ThNp3Zn2Cr2O16 (P-1), O vacancy | ML-HSE (remark: further charges may be stable) | transition level ε(+1/0) measured from the VBM 2.03 eV
B3Ca4KO9 (Ama2), C-for-O substitution | ML-r²SCAN with HSE06 band edges (remark: further charges may be stable) | transition level ε(+1/0) measured from the VBM 2.55 eV
CuO (P63mc), Cr-for-Cu substitution | ML-HSE (remark: further charges may be stable) | transition level ε(+1/0) measured from the VBM 1.52 eV
BeCdSn2As4 (I-4), Sb on Sn's site | ML-HSE (remark: further charges may be stable) | transition level ε(+1/0) measured from the VBM 0.84 eV
Ba2NiO6Th (P63/mmc), S-for-Ni substitution | ML-r²SCAN with HSE06 band edges (remark: further charges may be stable) | transition level ε(+1/0) measured from the VBM 2.41 eV
CCa3O9Si2 (P21/c), Cl-for-O substitution | ML-DD-RSH-CAM (remark: further charges may be stable) | transition level ε(+1/0) measured from the VBM 5.93 eV
HfK2Te3 (P21/m), Fe-for-Hf substitution | ML-r²SCAN+rVV10 with HSE06 band edges (remark: further charges may be stable) | transition level ε(+1/0) measured from the VBM 0.01 eV
La4O7S3Si2 (I41/amd), Zr-for-La substitution | ML-HSE (remark: further charges may be stable) | transition level ε(+1/0) measured from the VBM 2.58 eV
Ac2HNaO9Si3 (P-1), Si interstitial | ML-r²SCAN with HSE06 band edges (remark: further charges may be stable) | transition level ε(+1/0) measured from the VBM 4.39 eV
Ca3Zn3Te2O12 (Ia-3d), Cl on O's site | ML-DD-RSH-CAM (remark: further charges may be stable) | transition level ε(+1/0) measured from the VBM 5.12 eV
Ca4MnS5 (I-4), H interstitial defect | ML-HSE (remark: further charges may be stable) | transition level ε(+1/0) measured from the VBM 2.07 eV
ClSe (C2/m), F-for-Se substitution | ML-HSE (remark: further charges may be stable) | transition level ε(+1/0) measured from the VBM 0.72 eV
ordered LiTa0.75Nb0.25O3 (R3), O vacancy | ML-r²SCAN with HSE06 band edges (remark: further charges may be stable) | transition level ε(+1/0) measured from the VBM 4.49 eV
HgS3Se (P31), Cl-for-Se substitution | ML-r²SCAN+rVV10 with HSE06 band edges (remark: further charges may be stable) | transition level ε(+1/0) measured from the VBM 0.97 eV
NbNdO4 (I41/a), Nd interstitial | ML-r²SCAN with HSE06 band edges (remark: further charges may be stable; 4f levels left out) | transition level ε(+1/0) measured from the VBM 4.27 eV
O16Pb7Zr (P1), O vacancy | ML-HSE (remark: further charges may be stable) | transition level ε(+1/0) measured from the VBM 1.32 eV